ScRuIn₂ [Cmcm] was studied in ML-r²SCAN, where its interband ε2 (1 eV) equals 25.4.
Within ML-r²SCAN, Cu6CrO8 [P6/mmm] is found to have an interband ε2 (5 eV) of 3.41.
Mg3MnRh4 [P-43n] was studied in ML-r²SCAN, where its plasmonic quality −ε1/ε2 at 633 nm equals 0.31.
Within an ML model of an independent-particle absorption spectrum (r2SCAN, shifted to HSE06's gap), Zn₂SO₅ [I4mm] is found to have a refractive index at 589 nm of 1.66.